compound  symmetry  system  method  result
Y2InBO6  #2  -  ML-r2SCAN meta-GGA  isotopically pure average lattice thermal conductivity at room temperature (r2SCAN, BTE) 5.6 W m⁻¹ K⁻¹
Rb3Tl3Bi2Se6  #198  -  ML-r2SCAN+rVV10  isotopically pure average lattice thermal conductivity at room temperature (r2SCAN, BTE) 0.244 W m⁻¹ K⁻¹
Bi4Mo4Cl3O16F  Cc  at 300 K  ML-r2SCAN meta-GGA  isotopically pure κ_ph 0.87 W m⁻¹ K⁻¹
Cs2Mg3GeP4  #8  -  ML-r2SCAN+rVV10  isotopically pure average lattice thermal conductivity at room temperature (r2SCAN, BTE) 2.53 W m⁻¹ K⁻¹